Machine-learning estimates, not calculations

surrogate r2SCAN+rVV10 run on hexagonal SrPd5(11-21) on tetragonal TiH2(101) finished: work of separation = 2.64 J/m²